SiNi2Ag4Pd12 [C2/m], (10-1) surface
functional: ML-DFT-r2SCAN
surface energy per unit area: 1.5 J/m^2

Zr27.3La7.3O65.5 glass
functional: ML-DFT-r2SCAN
remark: a learned potential made the glass
static relative permittivity: 24

Al0.625Ga0.375As0.1875Sb0.8125/In0.1875Al0.1875Ga0.625As0.125Sb0.875 on a (001) InP substrate
functional: ML-HSE06 with spin–orbit coupling
remark: this method failed a lab check
valence-band edge of Al0.625Ga0.375As0.1875Sb0.8125 above that of In0.1875Al0.1875Ga0.625As0.125Sb0.875: -0.3 eV

amorphous Zr0.8Al0.2O1.38N0.35 on monolayer MoS2
functional: ML-r2SCAN with hybrid band edges
remark: a learned potential made the glass; this method failed a lab check
ΔEc (Zr0.8Al0.2O1.38N0.35 relative to MoS2): 1.7 eV